Machine-learning estimates, not calculations

formula	symmetry	case	method	remark	result
α-quartz SiO2	P3221	complex of nitrogen replacing oxygen and a vacancy on the silicon sublattice (NO–VSi)	ML-hybrid DFT (HSE06)	shallow levels aren't counted	charge-state transition level (0/-) under the CBM 4.01 eV
ordered Hf0.5Zr0.5O2	Pc	complex of indium replacing zirconium and scandium replacing zirconium (InZr–ScZr), chemically ordered alloy	ML-estimated hybrid DFT (HSE06)	shallow levels aren't counted	charge-state transition level (0/2-) under the CBM 4.4 eV
HfO2	Pca21	P on O's site next to Re on Hf's site	ML-estimated hybrid DFT (HSE06)	shallow levels aren't counted	charge-state transition level (3-/4-) under the CBM 0.64 eV
cubic Sc2O3	Ia-3	Ga on Sc's site next to Mn on Sc's site	ML-hybrid DFT (HSE06)	shallow levels aren't counted	charge-state transition level (+/0) under the CBM 3.85 eV
sinoite (Si2N2O)	-	complex of beryllium replacing silicon and lutetium replacing silicon (BeSi–LuSi)	ML-hybrid DFT (HSE06)	shallow levels aren't counted	charge-state transition level (-/2-) under the CBM 4.45 eV
alpha-Al2O3	R-3c	complex of potassium replacing aluminum and silicon replacing aluminum (KAl–SiAl)	estimated hybrid DFT (HSE06)	shallow levels aren't counted	charge-state transition level (0/-) under the CBM 6.52 eV
wurtzite AlN	P63mc	complex of hafnium replacing aluminum and a chlorine interstitial (Hf_Al–Cl_i)	surrogate hybrid DFT (HSE06)	shallow levels aren't counted	charge-state transition level (0/-) under the CBM 0.39 eV
zinc-blende GaP	F-43m	Cd on Ga's site next to Na on Ga's site	ML-estimated hybrid DFT (HSE06)	shallow levels aren't counted	charge-state transition level (2-/3-) under the CBM 1.15 eV
InGaZnO4	P2/m	Mg on Ga's site next to interstitial F, an ordered alloy	ML-estimated hybrid DFT (HSE06)	shallow levels aren't counted	charge-state transition level (-/2-) under the CBM 1.53 eV
4H-SiC	P63mc	Sb on C's site next to a vacancy of C	ML-hybrid DFT (HSE06)	shallow levels aren't counted	charge-state transition level (3+/+) under the CBM 2.07 eV
rhombohedral perovskite AlLaO3	-	complex of tantalum replacing lanthanum and a vacancy on the oxygen sublattice (TaLa–VO)	ML-estimated hybrid DFT (HSE06)	shallow levels aren't counted	charge-state transition level (0/-) under the CBM 0.23 eV
zincblende AlAs	F-43m	complex of calcium replacing aluminum and a vacancy on the aluminum sublattice (CaAl–VAl)	ML-predicted hybrid DFT (HSE06)	shallow levels aren't counted	charge-state transition level (2-/3-) under the CBM 0.65 eV